Calculated results with some random noise added

We ran approximate HSE06 on one C atom in an interstitial position paired with S occupying one C site at nearest-neighbour distance in 4H-SiC (remark: S_C–C_i(-1) has rearranged away from the named sites) and found that its binding energy (attraction positive) for S_C(0) + C_i(-1) → S_C–C_i(-1) is 2.74 eV.

We ran approximate HSE06 on the interstitial S atom in charge state +2 in Y2O3 in Ia-3 (bixbyite) and found that its migration barrier (in all three dimensions) is 1.11 eV.

We ran approximate HSE06 on C on N's site next to a vacancy of N in bulk hexagonal BN (remark: C_N–v_N(+2) has rearranged away from the named sites) and found that its transition level above valence band (+2/+1) is 0.55 eV.

When the nearest-neighbour pair of a vacancy on the O sublattice and a vacancy on the O sublattice in rock-salt MgO is calculated with approximate HSE06, the binding energy (positive if they attract) (between neutral defects) is 0.7 eV.